Machine-learning estimates for materials that may not exist (not calculations)

We ran ML-r²SCAN+rVV10 on CdMg2Se3 (space group Cc) and found that its lattice contribution to the thermal conductivity at 300 K (directional average, single isotope per element, r2SCAN + BTE) is 5.6 W/m-K.

We ran ML-r2SCAN on Au3Ga on amorphous HfSiO4 (remark: a learned potential made the glass) and found that its W_sep (unrelaxed) is 0.44 J/m².

We ran ML-r2SCAN on Sr2SiC4 (space group I-4) and found that its average electron effective mass is 0.84 m0.

When a (0001)-oriented surface of Sc3SiY2 (space group P-3m1) is calculated with ML-r2SCAN, the surface energy σ is 1.14 J/m².

When Cu3Mn2Li5O9 (space group P4/mmm) is calculated with ML-r²SCAN and HSE06, the static dielectric constant κ is 13.0.

When neutral V_Ni in NiK3AsSi3 (space group Pmn21) (Ni-rich regime) is calculated with ML-r2SCAN, the defect formation enthalpy ΔHf is 1.82 eV.

We ran ML-HSE06 + SOC on MgS0.3125Se0.6875/Hg0.5Zn0.5Te on CdS(001) (remark: this method failed a lab check) and found that its CBM of the second layer relative to the first layer is -0.73 eV.

When TaPd2Te2 (2L) is calculated with ML-r²SCAN+rVV10 (remark: this method failed a lab check), the work of separation is 0.374 J/m².

When the Ru(11-20)–ML MoSSe (Se side down) interface is calculated with ML-r²SCAN+rVV10 with HSE06 band edges (remark: this method failed a lab check), the n-type Schottky barrier height is 1.02 eV.

When In2AlP3 (space group Cmc21) is calculated with ML-r²SCANh (remark: without LO-TO splitting), the highest optical phonon frequency at Γ is 421 cm^-1.

When Ni_O in Al2CaO4 (space group P21/m) is calculated with ML-r²SCAN with HSE06 band edges (remark: further charges may be stable), the acceptor level (0/-1) above Ev is 4.40 eV.

We ran ML-r²SCAN+rVV10 with HSE06 band edges on P42/mnm ZnF2(100) on P42/mnm CoF2(100) and found that its VBM of the film relative to the substrate is -2.19 eV.